{"formula": "Sc₂Si₃F₁₈", "sg": "#4", "xc": "ML-r2SCAN+rVV10", "electron effective mass m* [m0]": 23.3}
{"formula": "Ba₄LaPr₂InTe₁₀", "sg": "#2", "xc": "ML-r2SCAN+rVV10, without spin-orbit coupling", "electron effective mass m* [m0]": 0.51}
{"formula": "As6MnSe10", "sg": "R-3m", "xc": "ML-r2SCAN+rVV10", "electron effective mass m* [m0]": 0.224}
{"formula": "TiMnIrSi", "sg": "#216", "xc": "ML-r2SCAN meta-GGA", "electron effective mass m* [m0]": 0.75}
{"formula": "Sr₂Np₂Mo₃O₁₆", "sg": "#11", "xc": "ML-r2SCAN meta-GGA", "electron effective mass m* [m0]": 20.3}
{"formula": "Ag24RuP7Te32", "sg": "Cm", "xc": "ML-r2SCAN+rVV10", "electron effective mass m* [m0]": 1.01}
{"formula": "Pr₆Te₃W₂O₁₂", "sg": "#194", "xc": "ML-r2SCAN meta-GGA", "electron effective mass m* [m0]": 1.73}
{"formula": "PbPdP2O7", "sg": "Pnma", "xc": "ML-r2SCAN meta-GGA", "electron effective mass m* [m0]": 4.1}
{"formula": "Rb₄Ba₂SrCaBr₁₂", "sg": "#117", "xc": "ML-r2SCAN+rVV10", "electron effective mass m* [m0]": 0.42}
{"formula": "TiSe₂O₅", "sg": "#28", "xc": "ML-r2SCAN+U", "electron effective mass m* [m0]": 1.92}
{"formula": "Y₂MgHfS₆", "sg": "#36", "xc": "ML-r2SCAN+rVV10", "electron effective mass m* [m0]": 0.94}
{"formula": "Si₂Ag₉P₂₁S", "sg": "#11", "xc": "ML-r2SCAN meta-GGA", "electron effective mass m* [m0]": 0.51}
{"formula": "RbCaHgBi", "sg": "P1", "xc": "ML-r2SCAN+rVV10", "electron effective mass m* [m0]": 0.40}
{"formula": "Fr₂PuBr₂Cl₄", "sg": "#139", "xc": "ML-r2SCAN+rVV10", "electron effective mass m* [m0]": 17.3}
{"formula": "Sr₆Sb₂AsP", "sg": "#2", "xc": "ML-r2SCAN+rVV10", "electron effective mass m* [m0]": 0.226}
{"formula": "KTa(PO₄)₂", "sg": "#164", "xc": "ML-r2SCAN meta-GGA", "electron effective mass m* [m0]": 1.03}